Source of all values: a machine-learned model estimating the named method's output, not calculations or measurements. Some random noise has been added.

For the pairing energy (> 0 is attractive) for neutral pair from neutral constituents for a substitutional strontium atom next to a substitutional chromium atom in diamond-cubic germanium, the ML-HSE06 value is 1.6 eV.
The table lists the ML-HSE06 pair binding energy (> 0 is attractive) for neutral pair from neutral constituents for As on Si's site next to La on Si's site in diamond cubic Si (Fd-3m) as about 2.2 eV.
We consider a layer of TiAl(101) on a substrate of CaZrO3(001) with 9.8e14 S atoms per square centimetre sandwiched between them (remark: not checked against measurements), for which the ML-r²SCAN impurity-modified work of separation is 0.66 J m-2.
The complex binding energy (neutral pair from neutral constituents, energy released on pairing) that ML-HSE06 assigns to the fluorine-zinc pair (F_i–Zn_Si) in diamond cubic elemental silicon (Fd-3m) is about 1.6 eV.
Result for a complex of interstitial Zn and interstitial Ta (Znᵢ–Taᵢ) in gallium phosphide (GaP), ML-HSE06 level, binding energy of the complex (energy released on pairing) for neutral defects: about 0.7 eV.
Estimated E$_{b}$ (neutral defects, > 0 is attractive) for the Cr interstitial next to a substitutional Cd impurity (Cr$_{\mathrm{i}}$–Cd$_{\mathrm{Si}}$) in diamond cubic Si (ML-HSE06): 1.9 eV.
The ML-HSE06 data give the binding energy E_b for neutral defects (energy cost of separating the pair) for the C-Ag pair (C(Si)–Ag(Si)) in diamond cubic silicon as 0.55 eV.
In ML-r²SCAN, the work of adhesion (energy per area to part the interface into relaxed surfaces, leaving the impurity where the energy is lower) associated with the Ti(0001)/Sr-terminated SrHfO3(010) boundary decorated with H impurities at 9.5e14 cm⁻² (remark: not checked against measurements) is about 1.5 J m-2.
ML-r²SCAN predicts the relaxed adhesion energy (work per area to split the interface, minimized over which surface keeps the impurity) for the TiAl(101)/BeAl2O4(101) stack with B impurities at 8.8e14 cm⁻² between the layers (remark: not checked against measurements) to be 1.1 J m-2.
In the case of the (Ru_Ge + Mn_i) complex in zinc-blende SiGe (No. 216, modeled as an ordered alloy), the pair binding energy (neutral pair from neutral constituents, isolated defects minus complex) from ML-HSE06 is 1.78 eV.
Question: For Mn at an interstitial site at the junction of PtGe2 and Si(100) (remark: an idealized interface), what is the segregation energy (dopant energy at the best interface site minus that inside the semiconductor) in ML-r²SCAN? Answer: about -1.0 eV.
With the ML-HSE06 functional, the binding energy Eb (positive if bound) for neutral defects for Pd on Al's site next to interstitial Mn in wurtzite AlN (P63mc) works out to 2.65 eV.
At the ML-HSE06 level, the association energy (neutral defects, positive means attraction) for the Zn–Ag complex (Zn_Si–Ag_i) in zinc-blende Si0.5Ge0.5 (ordered alloy) is 1.86 eV.
The dopant segregation energy (positive if the dopant prefers the semiconductor interior to every interface site) for the Sb_Si substitutional defect at the interface of Si(111) with an overlayer of Ni3Sn4 (remark: an idealized interface), according to ML-r²SCAN, is -1.1 eV.
